Compound	Symmetry	Method	Modulus of elasticity in shear [GPa]
AgAsS$_{3}$	C2/m	ML-r²SCAN+rVV10	9.6
V2Ti2C3	C2/m	ML-r²SCAN	154
SrLaAg$_{3}$Se$_{4}$	C2/c	ML-r²SCAN+rVV10	20.4
Mg2BeB2C	P-6m2	ML-r²SCAN	115
BaLa$_{4}$Al$_{3}$Te$_{8}$	Pmc2$_{1}$	ML-r²SCAN+rVV10	25.9
VTe4	P4/mcc	ML-r²SCAN+rVV10	22.9
BaCuAl	I-4	ML-r²SCAN+rVV10	15.9
CuAu6Al2	Fmmm	ML-r²SCAN+rVV10	25.8
ThB$_{2}$P	R-3m	ML-r²SCAN	99
Ba$_{29}$La$_{2}$O$_{32}$	I4/mmm	ML-r²SCAN	36.8
ScYSe3	R3m	ML-r²SCAN	17.1
ordered BaTe$_{0.75}$Se$_{0.25}$	Pmmm	ML-r²SCAN+rVV10	19.8
Li$_{2}$CdSn	F-43m	ML-r²SCAN+rVV10	27.3
ordered Mg$_{0.2}$Hg$_{0.8}$Se	P3m1	ML-r²SCAN	13.8
V$_{2}$Pt$_{9}$Al	P4/mmm	ML-r²SCAN	105
Sr$_{5}$Te$_{6}$	Cmmm	ML-r²SCAN	16.5
InAlSnGe2Te	Pmma	ML-r²SCAN+rVV10	28.8
AgGa$_{5}$Te$_{8}$	C2	ML-r²SCAN+rVV10	19.8
Sr$_{2}$LaCoO$_{5}$	C2	ML-r²SCAN+U	48.7
Zn$_{5}$Co$_{3}$	Cmmm	ML-r²SCAN	57
LaY(PO$_{4}$)$_{2}$	P-3m1	ML-r²SCAN	39.4
YNiGe$_{3}$	Cmmm	ML-r²SCAN	69
Ti3GeTe3W9O8	Cm	ML-r²SCAN+rVV10	44.6
CaCu$_{2}$Al$_{2}$Ge	Cmmm	ML-PBEsol	54